Values estimated by a neural network for possibly hypothetical materials

Calculations on amorphous Hf71Zr21Al8 oxynitride with 50% N with ML-r2SCAN (remark: a learned potential made the glass) yield a static relative permittivity εr of 25.
Calculations on ML InSe supported on Ti(10-11) with ML-r²SCAN+rVV10 with HSE06 band edges (remark: this method failed a lab check) yield an n-type SBH of 0.9 eV.
With ML-r²SCAN with HSE06 band edges, we obtain for Al on C's site in K5Re(CN)6 [C2/m] (remark: further charges may be stable) a transition level ε(+1/0) measured from the VBM of 1.3 eV.
With ML-r²SCAN+rVV10 with HSE06 band edges, we obtain for a film of TiAl(101) on Mg2SiO4(100) an n-type SBH of 2.6 eV.